# Surrogate-model predictions for known or invented materials

Crystal  Space group  Case  Functional  Remark  Result
AgZn2AlS4  I-42m  hydrogen interstitial defect, growth conditions most conducive to defect formation  ML-r2SCAN with HSE06 band edges  further charges may be stable  formation energy with Fermi level in mid gap 1.79 eV
BeCN2  I-42d  magnesium interstitial defect, growth conditions most conducive to defect formation  ML-r2SCAN with HSE06 band edges  further charges may be stable  formation energy with Fermi level in mid gap 4.34 eV
CoVO4  I4_1/amd  oxygen self-interstitial, growth conditions most conducive to defect formation  ML-r2SCAN with HSE06 band edges  further charges may be stable  formation energy with Fermi level in mid gap 3.03 eV
Zn4SiS6  Cc  S vacancy, in the growth that favours it most  ML-r2SCAN+rVV10 with HSE06 band edges  further charges may be stable  formation energy with Fermi level in mid gap 1.98 eV
Mg2SiO4  Imma  holmium on the magnesium site, growth conditions most conducive to defect formation  ML-r2SCAN with HSE06 band edges  further charges may be stable  formation energy with Fermi level in mid gap 1.26 eV
AgAlTeSe  I212121  Sb on Se's site  an ML model of the study of a defect (r2SCAN+rVV10, against HSE06's band edges, with one trapped carrier's self-interaction removed)  further charges may be stable  defect's formation energy in mid-gap, under the growth that favours it 1.14 eV
LiBe2BO4  Pc  beryllium vacancy defect, growth conditions most conducive to defect formation  ML-r2SCAN with HSE06 band edges  further charges may be stable  formation energy with Fermi level in mid gap -0.22 eV
CaCuP  P6_3/mmc  magnesium on the copper site, growth conditions most conducive to defect formation  ML-r2SCAN with HSE06 band edges  further charges may be stable  formation energy with Fermi level in mid gap 1.45 eV